| crystal | method | remark | electron barrier from the first layer into the second [eV] |
|---|---|---|---|
| junction between CdSe0.0625Te0.9375 and In0.6875Al0.3125Sb grown on In0.25Al0.75Sb(001) | ML-HSE06+SOC | this method failed a lab check | 0.13 |
| junction between In0.6875Al0.3125As0.875P0.125 and InP grown on Ge(110) | ML-HSE06+SOC | this method failed a lab check | -0.01 |
| junction between Si0.78125Ge0.21875 and In0.375Al0.5625Ga0.0625As0.125P0.875 grown on Al0.375Ga0.625As(001) | ML-HSE06+SOC | this method failed a lab check | 0.50 |
| junction between ZnSe0.875Te0.125 and AlAs0.375P0.625 grown on ZnSe(001) | ML-HSE06+SOC | this method failed a lab check | -0.18 |
| Hg0.5Zn0.3125Mg0.1875S/Al0.5Ga0.5As on GaAs0.5P0.5(001) | ML-HSE06+SOC | this method failed a lab check | 1.06 |
| junction between In0.3125Al0.6875As0.75P0.25 and ZnS0.75Se0.0625Te0.1875 grown on GaAs(001) | ML-HSE06+SOC | this method failed a lab check | -0.09 |
| junction between Al0.8125Ga0.1875As0.125P0.875 and AlP0.5625Sb0.4375 grown on GaAs0.75Sb0.25(001) | ML-HSE06+SOC | this method failed a lab check | 0.29 |
| junction between Zn0.4375Cd0.5625Se and In0.375Al0.625As0.75P0.25 grown on GaAs(001) | ML-HSE06+SOC | this method failed a lab check | 0.69 |